a-Pt–Si (28 at.% Pt and 72 at.% Si, 2.402 g/cc) / ML-r2SCAN+rVV10 (remark: a learned potential made the glass) / formation energy: -0.18 eV/atom
amorphous Sb61Te39 / ML-r2SCAN+rVV10 (remark: a learned potential made the glass) / formation energy: 0.06 eV/atom
a-B-Ba-Y-O-N (cation ratio B:Ba:Y = 52:28:20, N/(N+O) = 0.43) / ML-r2SCAN+rVV10 (remark: a learned potential made the glass) / formation energy: -2.29 eV/atom
a-AlGeOx (Al:Ge = 72:28) / ML-r2SCAN+rVV10 (remark: a learned potential made the glass) / formation energy: -2.74 eV/atom
a-Ga–Sb–Te–S (11 at.% Ga, 40 at.% Sb, 44 at.% Te and 5 at.% S) / ML-r2SCAN+rVV10 (remark: a learned potential made the glass) / formation energy: -0.07 eV/atom
Co–Fe–Ta amorphous alloy (44 at.% Co, 41 at.% Fe and 15 at.% Ta) / ML-r2SCAN (remark: a learned potential made the glass) / formation energy: 0.07 eV/atom
amorphous Zr50Mg37Fe13 oxide / ML-r2SCAN+rVV10 (remark: a learned potential made the glass) / formation energy: -3.27 eV/atom
a-SrSiOx (Sr:Si = 58:42) / ML-r2SCAN+rVV10 (remark: a learned potential made the glass) / formation energy: -3.23 eV/atom
a-Al-Ca-O-N (cation ratio Al:Ca = 55:45, N/(N+O) = 0.08) / ML-r2SCAN+rVV10 (remark: a learned potential made the glass) / formation energy: -3.10 eV/atom
a-AlCaSiOx (Al:Ca:Si = 52:34:14) / ML-r2SCAN+rVV10 (remark: a learned potential made the glass) / formation energy: -3.25 eV/atom
a-Al–Hf–B–P (43 at.% Al, 8 at.% Hf, 36 at.% B and 13 at.% P) / ML-r2SCAN (remark: a learned potential made the glass) / formation energy: -0.18 eV/atom
amorphous Si84Nb16 oxide / ML-r2SCAN+rVV10 (remark: a learned potential made the glass) / formation energy: -2.95 eV/atom
Fe–Y–B amorphous alloy (60 at.% Fe, 18 at.% Y and 22 at.% B) / ML-r2SCAN (remark: a learned potential made the glass) / formation energy: 0.02 eV/atom
amorphous In65Si35 oxide / ML-r2SCAN+rVV10 (remark: a learned potential made the glass) / formation energy: -2.23 eV/atom
a-Ta–Sn–H (46 at.% Ta, 41 at.% Sn and 13 at.% H, 2.317 g/cc) / ML-r2SCAN+rVV10 (remark: a learned potential made the glass) / formation energy: 0.24 eV/atom
a-GaZnMgOx (Ga:Zn:Mg = 44:40:16) / ML-r2SCAN+rVV10 (remark: a learned potential made the glass) / formation energy: -1.97 eV/atom
a-Si–O (8 at.% Si and 92 at.% O, 3.299 g/cc) / ML-r2SCAN+rVV10 (remark: a learned potential made the glass) / formation energy: -0.45 eV/atom
Co–Cr–B amorphous alloy (90 at.% Co, 4 at.% Cr and 6 at.% B) / ML-r2SCAN (remark: a learned potential made the glass) / formation energy: 0.12 eV/atom
Al–Sc–Zr amorphous alloy (77 at.% Al, 12 at.% Sc and 11 at.% Zr) / ML-r2SCAN (remark: a learned potential made the glass) / formation energy: -0.20 eV/atom
amorphous As41Na30Ag29 / ML-r2SCAN+rVV10 (remark: a learned potential made the glass) / formation energy: -0.13 eV/atom
a-Hf-Al-O-N (cation ratio Hf:Al = 61:39, N/(N+O) = 0.46) / ML-r2SCAN+rVV10 (remark: a learned potential made the glass) / formation energy: -2.59 eV/atom
amorphous phosphorus hafnium oxide (Hf/(P+Hf) = 0.09) / ML-r2SCAN+rVV10 (remark: a learned potential made the glass) / formation energy: -2.37 eV/atom
amorphous tellurium hafnium silicon oxide (Hf/(Te+Hf+Si) = 0.17, Si/(Te+Hf+Si) = 0.16) / ML-r2SCAN+rVV10 (remark: a learned potential made the glass) / formation energy: -1.82 eV/atom
amorphous In28As19Sn40Te13 / ML-r2SCAN+rVV10 (remark: a learned potential made the glass) / formation energy: -0.05 eV/atom
amorphous Nb76Al15W9 oxide / ML-r2SCAN+rVV10 (remark: a learned potential made the glass) / formation energy: -2.80 eV/atom
W–Mo–B amorphous alloy (72 at.% W, 15 at.% Mo and 13 at.% B) / ML-r2SCAN (remark: a learned potential made the glass) / formation energy: 0.28 eV/atom
amorphous Zr88Hf12 oxynitride with 67% N / ML-r2SCAN+rVV10 (remark: a learned potential made the glass) / formation energy: -2.32 eV/atom
Fe–Ba–B amorphous alloy (80 at.% Fe, 4 at.% Ba and 16 at.% B) / ML-r2SCAN (remark: a learned potential made the glass) / formation energy: 0.10 eV/atom
La–Ge–As amorphous alloy (70 at.% La, 19 at.% Ge and 11 at.% As) / ML-r2SCAN+rVV10 (remark: a learned potential made the glass) / formation energy: -0.64 eV/atom
a-Zr–Si–O (19 at.% Zr, 77 at.% Si and 4 at.% O, 2.537 g/cc) / ML-r2SCAN+rVV10 (remark: a learned potential made the glass) / formation energy: -0.15 eV/atom
a-ZrTaOx (Zr:Ta = 51:49) / ML-r2SCAN+rVV10 (remark: a learned potential made the glass) / formation energy: -3.34 eV/atom
amorphous Ga60Si20B20 / ML-r2SCAN (remark: a learned potential made the glass) / formation energy: 0.22 eV/atom